A fitted model's guesses for real and hypothetical materials (not first-principles results):

At the ML-r2SCAN meta-GGA level, Ba3Rh3Zn8 (space group Immm) shows a ħω_p of 3.3 eV.
At the ML-r2SCAN meta-GGA level, AuGaTi6 (space group Pm-3) shows a ħω_p of 2.4 eV.
According to ML-r2SCAN meta-GGA, C8Nb3P3Ti9 (space group P4/mmm) has a ħω_p of 3.4 eV.
According to ML-r2SCAN meta-GGA, Ba3Mg2 (space group R-3m) has a ħω_p of 2.3 eV.
At the ML-r2SCAN meta-GGA level, Nb4SbTe (space group P4mm) shows a ħω_p of 3.3 eV.
At the ML-r2SCAN, from the Fermi surface level, N2NbSc (space group R-3m) shows a direction-averaged plasma frequency of 6.4 eV.
At the ML-r2SCAN meta-GGA level, Al3PdPt4Y2 (space group P-4m2) shows a ħω_p of 3.9 eV.
At the ML-r2SCAN meta-GGA level, GaN2Nb3 (space group P63/mmc) shows a ħω_p of 2.9 eV.
According to ML-r2SCAN meta-GGA, Ge2Ir3S5Sb2Sm5 (space group P-6m2) has a ħω_p of 3.0 eV.
At the ML-r2SCAN meta-GGA level, AlIn4Sr2Zn3 (space group P-4m2) shows a ħω_p of 5.1 eV.
At the ML-r2SCAN meta-GGA level, AlGe6Y2 (space group C2/m) shows a ħω_p of 3.1 eV.
At the ML-r2SCAN+U level, Ba2CdPdO6 (space group Fm-3m) shows a ħω_p of 1.8 eV.
At the ML-r2SCAN meta-GGA level, C3LiO2Ta2Zr2 (space group P3m1) shows a ħω_p of 3.6 eV.
According to ML-r2SCAN meta-GGA, SrRhPtSnGe (space group P4/nmm) has a ħω_p of 4.3 eV.
According to ML-r2SCAN meta-GGA, ordered Sr0.75Ba0.25C6 (space group Cmmm) has a ħω_p of 4.4 eV.
At the ML-r2SCAN meta-GGA level, Ca2Fe8N3PtRh (space group P4/mmm) shows a ħω_p of 2.4 eV.
At the ML-r2SCAN meta-GGA level, Ga7SiSr2 (space group P-4m2) shows a ħω_p of 5.1 eV.
At the ML-r2SCAN meta-GGA level, ordered Ta0.5Nb0.5Pb2 (space group Immm) shows a ħω_p of 3.7 eV.
At the ML-r2SCAN meta-GGA level, Ca3Pd9Te4Y2 (space group P4/mmm) shows a ħω_p of 3.0 eV.
At the ML-r2SCAN meta-GGA level, Hf3Ta4W2 (space group P-1) shows a ħω_p of 3.7 eV.
According to ML-r2SCAN meta-GGA, Al2Ga5La5 (space group C2/m) has a ħω_p of 2.2 eV.
At the ML-r2SCAN meta-GGA level, Pd3Si5Sm2 (space group Ibam) shows a ħω_p of 3.4 eV.
According to ML-r2SCAN meta-GGA, LaNi4Ru (space group Cmmm) has a ħω_p of 3.8 eV.
At the ML-r2SCAN meta-GGA level, Al3Rh4W (space group P4/mmm) shows a ħω_p of 4.9 eV.
According to ML-r2SCAN meta-GGA, ordered Ti3In0.2Al0.8 (space group P-421m) has a ħω_p of 2.0 eV.
At the ML-r2SCAN meta-GGA level, AgCu4Th (space group F-43m) shows a ħω_p of 2.8 eV.
At the ML-r2SCAN meta-GGA level, BiTi9Y2 (space group P4/mmm) shows a ħω_p of 1.7 eV.
According to ML-r2SCAN meta-GGA, Cu2PbY2 (space group P4/mbm) has a ħω_p of 3.9 eV.
According to ML-r2SCAN meta-GGA, TaVCoAu (space group Im-3m) has a ħω_p of 3.6 eV.
At the ML-r2SCAN meta-GGA level, AlCa3Ir2Mn2Sn3 (space group P4mm) shows a ħω_p of 2.4 eV.
According to ML-r2SCAN meta-GGA, Ca2PtSi (space group Cmcm) has a ħω_p of 3.2 eV.
At the ML-r2SCAN meta-GGA level, CaPt2Si (space group P63/mmc) shows a ħω_p of 5.7 eV.